Machine-learning estimates, not calculations

We ran estimated r²SCAN+rVV10 on Mn5Si3-type Y<sub>5</sub>Si<sub>3</sub>(10-10) on top of rhombohedral SrCN<sub>2</sub>(11-20) (remark: this method failed a lab check: work of separation) and found that its work of separation is 1.13 J/m².
We ran estimated r²SCAN+rVV10 on orthorhombic TaNi<sub>3</sub>(001) on top of hexagonal Co(10-10) and found that its work of separation is 5.06 J/m².
When Im-3m W(110) on P-62m TaN(10-10) is calculated with estimated r²SCAN+rVV10, the work of separation is 4.73 J/m².
When I41md NbP(101) on P63mc ZnO(10-10) is calculated with estimated r²SCAN+rVV10 (remark: this method failed a lab check: work of separation), the work of separation is 1.51 J/m².
We ran estimated r²SCAN+rVV10 on cubic MgS(100) on top of cubic BaF<sub>2</sub>(110) and found that its work of separation is 0.48 J/m².
When orthorhombic Sr<sub>2</sub>Nb<sub>2</sub>O<sub>7</sub>(010) on top of rhombohedral RbHoS<sub>2</sub>(10-14) is calculated with estimated r²SCAN+rVV10, the work of separation is 0.73 J/m².
We ran estimated r²SCAN+rVV10 on rhombohedral Ti<sub>5</sub>Al<sub>2</sub>C<sub>3</sub>(0001) on top of tetragonal TlInSe<sub>2</sub>(100) (remark: this method failed a lab check: work of separation) and found that its work of separation is 2.32 J/m².
When tetragonal Co<sub>2</sub>B(211) on top of tetragonal ZrSiS(001) is calculated with estimated r²SCAN+rVV10, the work of separation is 1.46 J/m².
We ran estimated r²SCAN+rVV10 on a film of Al<sub>3</sub>Sc(111) on LiF(110) (remark: this method failed a lab check: a work of adhesion's change between two substrates) and found that its work of separation is 0.62 J/m².
We ran estimated r²SCAN+rVV10 on hexagonal Ta<sub>2</sub>AlC(0001) on top of orthorhombic PbCl<sub>2</sub>(101) (remark: this method failed a lab check: work of separation) and found that its work of separation is 1.66 J/m².
We ran estimated r²SCAN+rVV10 on Pm-3m YAg(100) on Fd-3m MgAl2O4(100) (remark: this method failed a lab check: work of separation) and found that its work of separation is 2.65 J/m².
When orthorhombic Te<sub>2</sub>SO<sub>7</sub>(010) on top of β-BeO<sub>2</sub>H<sub>2</sub>(001) is calculated with estimated r²SCAN+rVV10, the work of separation is 0.41 J/m².
When tetragonal MoO<sub>2</sub>(100) on top of γ-AgI(110) is calculated with estimated r²SCAN+rVV10 (remark: this method failed a lab check: work of separation), the work of separation is 0.21 J/m².
We ran estimated r²SCAN+rVV10 on Pm-3m SmRh(111) on P212121 ZnO2H2(010) (remark: this method failed a lab check: work of separation) and found that its work of separation is 2.09 J/m².
We ran estimated r²SCAN+rVV10 on monoclinic TaAs<sub>2</sub>(10-1) on top of orthorhombic Ni<sub>3</sub>B(010) and found that its work of separation is 3.37 J/m².
When cubic La(100) on top of monoclinic BiVO<sub>4</sub>(11-1) is calculated with estimated r²SCAN+rVV10 (remark: this method failed a lab check: work of separation), the work of separation is 2.84 J/m².
We ran estimated r²SCAN+rVV10 on rhombohedral La<sub>4</sub>Ti<sub>3</sub>O<sub>12</sub>(10-14) on top of triclinic CaGe<sub>2</sub>O<sub>5</sub>(10-1) and found that its work of separation is 1.29 J/m².
We ran estimated r²SCAN+rVV10 on cubic NbO(110) on top of cubic CuCl(110) (remark: this method failed a lab check: work of separation) and found that its work of separation is 1.22 J/m².
We ran estimated r²SCAN+rVV10 on P4/nmm CuMnAs(100) on P63/mmc Hf(10-10) and found that its work of separation is 3.24 J/m².
We ran estimated r²SCAN+rVV10 on B20 PdGa(100) on top of orthorhombic V<sub>3</sub>B<sub>4</sub>(001) and found that its work of separation is 3.48 J/m².
We ran estimated r²SCAN+rVV10 on La(001) on ZrO2(210) (polar orthorhombic hafnia structure) (remark: this method failed a lab check: a work of adhesion's change between two substrates) and found that its work of separation is 1.66 J/m².
We ran estimated r²SCAN+rVV10 on tetragonal Ca<sub>4</sub>As<sub>2</sub>O(001) on top of rhombohedral CuInO<sub>2</sub>(01-12) and found that its work of separation is 1.09 J/m².
We ran estimated r²SCAN+rVV10 on C15 PrMg<sub>2</sub>(110) on top of chalcopyrite CuInTe<sub>2</sub>(110) (remark: this method failed a lab check: work of separation) and found that its work of separation is 1.87 J/m².
When fcc Pb(111) on top of orthorhombic CoB(001) is calculated with estimated r²SCAN+rVV10, the work of separation is 2.4 J/m².